- LaSc₃Ta₃NbO₁₆ (#44): ML-DFT (r2SCAN) F_vib including zero-point energy at 50 K 67 meV/atom
- hexagonal gallium nitride (101̄0) with a lithium oxide (111) overlayer: ML-r²SCAN+rVV10 shortest nearest-neighbor distance across the interface 1.9 Å
- InAg₄Sn (#65): ML-DFT (r2SCAN) localized surface plasmon resonance quality factor −ε1/ε2 at 633 nm 0.8
- Al2MnH2 (I4/mmm): ML-DFT (r2SCAN) elastic tensor component C33 153 GPa